Machine-learning estimates, not calculations

estimated r²SCAN+rVV10 gives BaO2(110) (I4/mmm) covered by HoHg(110) (Pm-3m) (remark: this method failed a lab check: work of separation) an interface separation energy of 2.7 J/m^2.
estimated r²SCAN+rVV10 gives NaScO2(10-14) (R-3m) covered by WC(10-10) (P-6m2) (remark: this method failed a lab check: work of separation) an interface separation energy of 0.8 J/m^2.
estimated r²SCAN+rVV10 predicts that PtAs2(110) (Pa-3) covered by Fe3O4(110) (Fd-3m) (remark: this method failed a lab check: work of separation) has an interface separation energy of 1.4 J/m^2.
estimated r²SCAN+rVV10 predicts that Cu3TaS4(100) (P-43m) covered by Pb(100) (Fm-3m) (remark: this method failed a lab check: work of separation) has an interface separation energy of 0.8 J/m^2.
estimated r²SCAN+rVV10 predicts that Fm-3m Ir(111) on Fm-3m K2PdCl6(111) (remark: this method failed a lab check: work of separation) has an interface separation energy of 1.2 J/m^2.
estimated r²SCAN+rVV10 predicts that YOF(01-12) (R-3m) covered by PtIn2(111) (Fm-3m) (remark: this method failed a lab check: work of separation) has an interface separation energy of 0.6 J/m^2.
estimated r²SCAN+rVV10 predicts that P-6m2 MoP(10-11) on Fm-3m NaBr(110) (remark: this method failed a lab check: work of separation) has an interface separation energy of 0.7 J/m^2.
estimated r²SCAN+rVV10 gives Ca3Ti2O7(100) (Cmc2_1) covered by Ru(10-10) (P6_3/mmc) (remark: this method failed a lab check: work of separation) an interface separation energy of 1.5 J/m^2.
estimated r²SCAN+rVV10 predicts that Fe(110) (Im-3m) covered by LaRh2(100) (Fd-3m) has an interface separation energy of 3.4 J/m^2.
estimated r²SCAN+rVV10 gives HfRu(110) (Pm-3m) covered by Ru5Si3(110) (Pbam) an interface separation energy of 4.6 J/m^2.
estimated r²SCAN+rVV10 gives C(100) (Fd-3m) covered by Pd7Se2(001) (P2_1/c) (remark: this method failed a lab check: work of separation) an interface separation energy of 4 J/m^2.
estimated r²SCAN+rVV10 predicts that YScO3(100) (Pnma) covered by TmTl(100) (Pm-3m) (remark: this method failed a lab check: work of separation) has an interface separation energy of 2 J/m^2.
estimated r²SCAN+rVV10 gives HfSiS(001) (P4/nmm) covered by Pt2Ge3(100) (Pnma) an interface separation energy of 1 J/m^2.
estimated r²SCAN+rVV10 gives Ho(10-11) (P6_3/mmc) covered by FeNi3(100) (Pm-3m) an interface separation energy of 3.8 J/m^2.
estimated r²SCAN+rVV10 predicts that I4/mmm In(110) on Fd-3m LaRh2(111) has an interface separation energy of 2.6 J/m^2.
estimated r²SCAN+rVV10 gives LaZn(111) (Pm-3m) covered by Au(111) (Fm-3m) an interface separation energy of 2.7 J/m^2.